Surrogate-model predictions for real and hypothetical materials (not first-principles results)

| formula | space group | theory | vibrational free energy (1000 K) [meV/atom] |
|---|---|---|---|
| trigonal PTeCl | P3m1 | ML-r2SCAN+rVV10 | -419 |
| monoclinic Y$_4$Fe$_2$Ga$_5$ | P2/m | ML-r2SCAN | -441 |
| tetragonal KTcO$_4$ | I4$_1$/a | ML-r2SCAN | -282 |
| tetragonal TiWO$_5$ | P4/n | ML-r2SCAN+U | -209 |
| Li2Sc2NpS6 | C2/m | ML-r2SCAN+rVV10 | -330 |
| hexagonal Ca$_3$SnN$_3$ | P6$_3$/m | ML-r2SCAN | -271 |
| tetragonal K$_4$Ru$_2$OBr$_{10}$ | I4/mmm | ML-r2SCAN+rVV10 | -476 |
| orthorhombic Pb(OH)Cl | Pnma | ML-r2SCAN | -291 |
| monoclinic ordered Na$_3$Y$_3$Zr$_{0.5}$Ti$_{0.5}$S$_8$ | P2$_1$ | ML-r2SCAN+rVV10 | -357 |
| tetragonal ordered Mg$_{0.5}$Cd$_{0.5}$S | I4$_1$/amd | ML-r2SCAN | -376 |
| triclinic Mg(AsF$_6$)$_2$ | P$\bar{1}$ | ML-r2SCAN+rVV10 | -228 |
| rhombohedral Mg$_9$Ge$_2$S$_8$ | R3m | ML-r2SCAN | -319 |
| monoclinic NiMnPu$_2$O$_6$ | P2$_1$/c | ML-r2SCAN+U | -266 |
| TlYVCl6 | P-31c | ML-r2SCAN+U | -452 |
| triclinic Sr$_3$Te$_4$O$_{11}$ | P$\bar{1}$ | ML-r2SCAN | -289 |
| tetragonal ZrPbNi | P4/nmm | ML-r2SCAN | -437 |